Predictions of a model fitted to DFT for materials that may not exist (not simulated directly)

According to ML-r²SCAN+rVV10, boron lanthanum silicon oxynitride glass (La/(B+La+Si) = 0.29, Si/(B+La+Si) = 0.09, N/(N+O) = 0.51) (remark: a learned potential made the glass) has a density of 4.03 g/cm³.